Machine-learning estimates, not calculations

estimated r2SCAN+rVV10 predicts that I4/mmm In (101) on a R-3m NaInS2 (10-14) substrate (remark: this method failed a lab check: work of separation) has a W_sep of 0.51 J/m2.

estimated r2SCAN+rVV10 predicts that P4_2/mnm ZnF2 (100) on a P6_3/m LaBr3 (11-20) substrate has a W_sep of 0.26 J/m2.

estimated r2SCAN+rVV10 predicts that P4/mmm FeNi (100) on a F-43m GaN (110) substrate (remark: this method failed a lab check: work of separation) has a W_sep of 2.32 J/m2.

estimated r2SCAN+rVV10 gives Im-3m Fe (100) on a P-3m1 Ge2As2Te5 (0001) substrate (remark: this method failed a lab check: work of separation) a W_sep of 2.08 J/m2.

estimated r2SCAN+rVV10 gives F-43m ScNiBi(110) on P-3m1 BaMg2P2(0001) a W_sep of 1.11 J/m2.

estimated r2SCAN+rVV10 predicts that Pm-3m LuPd (100) on an I4/mmm Ba3In2O6 (001) substrate (remark: this method failed a lab check: work of separation) has a W_sep of 1.77 J/m2.

estimated r2SCAN+rVV10 predicts that P63/mmc Re(10-11) on Pnma Cs2S(101) (remark: this method failed a lab check: work of separation) has a W_sep of 0.71 J/m2.

estimated r2SCAN+rVV10 predicts that Pm-3m NbRh3 (110) on an Ama2 Sr2GeSe4 (100) substrate (remark: this method failed a lab check: work of separation) has a W_sep of 1.61 J/m2.

estimated r2SCAN+rVV10 gives I4/mmm WSi2(110) on Fm-3m Rh2P(110) a W_sep of 3.91 J/m2.

estimated r2SCAN+rVV10 predicts that Pm-3m HfIr3 (110) on a P6_3/mmc MnAs (10-10) substrate has a W_sep of 3.8 J/m2.

estimated r2SCAN+rVV10 predicts that Pnna BiNbO4 (010) on a Fm-3m Na2Te (111) substrate has a W_sep of 0.82 J/m2.

estimated r2SCAN+rVV10 gives Pnma CaZrO3 (100) on a Pnma NdRhO3 (100) substrate a W_sep of 3.16 J/m2.

estimated r2SCAN+rVV10 predicts that P6_3/mmc Tm (0001) on a Cmcm YSi (010) substrate has a W_sep of 1.97 J/m2.

estimated r2SCAN+rVV10 gives I4/mmm TiGa3 (112) on a Pnma NiSi (001) substrate a W_sep of 2.74 J/m2.

estimated r2SCAN+rVV10 predicts that Pm-3m YZn (100) on an I-42m Cu2CdGeSe4 (001) substrate (remark: this method failed a lab check: work of separation) has a W_sep of 2.73 J/m2.

estimated r2SCAN+rVV10 predicts that I4/mmm La2BiO2(101) on Pm-3m RuAl(110) has a W_sep of 1.98 J/m2.

estimated r2SCAN+rVV10 predicts that Pmn2_1 WTe2 (001) on a Pm-3m ScPt (110) substrate has a W_sep of 1.15 J/m2.

estimated r2SCAN+rVV10 gives F-43m InP (111)B on a Fm-3m PbSe (111) substrate a W_sep of 1.08 J/m2.

estimated r2SCAN+rVV10 gives Fddd TiGe2 (111) on a P4/mmm BaNb4O6 (100) substrate a W_sep of 2.33 J/m2.

estimated r2SCAN+rVV10 gives Pm-3n Nb3Sn(110) on Fm-3m VH2(111) a W_sep of 3.35 J/m2.

estimated r2SCAN+rVV10 gives I4/mmm TaNi2(001) on Fm-3m Na2S(111) (remark: this method failed a lab check: work of separation) a W_sep of 0.81 J/m2.

estimated r2SCAN+rVV10 predicts that P63/mmc WB2(10-12) on Fm-3m Ag(100) has a W_sep of 2.6 J/m2.

estimated r2SCAN+rVV10 gives Fm-3m Au (110) on a Cmc2_1 SrBi2Ta2O9 (100) substrate (remark: this method failed a lab check: work of separation) a W_sep of 0.96 J/m2.

estimated r2SCAN+rVV10 predicts that Pm-3m NiAl (110) on a R3m Sb2TeSe2 (0001) substrate (remark: this method failed a lab check: work of separation) has a W_sep of 0.71 J/m2.

estimated r2SCAN+rVV10 predicts that Pm-3m NdCd (111) on a P4/mmm CoPt (101) substrate has a W_sep of 3.41 J/m2.

estimated r2SCAN+rVV10 predicts that Pnma CaTiO3(001) on F-43m GaSb(110) has a W_sep of 0.39 J/m2.

estimated r2SCAN+rVV10 gives I-42m Cu2CdSiTe4 (110) on an I-43m Li3NbO4 (110) substrate a W_sep of 0.85 J/m2.

estimated r2SCAN+rVV10 gives R-3m PtCoO2 (0001) on a Pm-3m Sc3InN (110) substrate a W_sep of 4.99 J/m2.

estimated r2SCAN+rVV10 predicts that Fm-3m Li3Sb (110) on a Fm-3m Na2S (110) substrate has a W_sep of 1.05 J/m2.

estimated r2SCAN+rVV10 gives R-3m RbNdSe2(0001) on F-43m AlSb(111)A a W_sep of 0.37 J/m2.

estimated r2SCAN+rVV10 gives P6/mmm SrPd5 (0001) on an Im-3m W (100) substrate a W_sep of 4.99 J/m2.

estimated r2SCAN+rVV10 gives I4/mcm Fe2B (001) on a Fm-3m TaC (100) substrate a W_sep of 3.62 J/m2.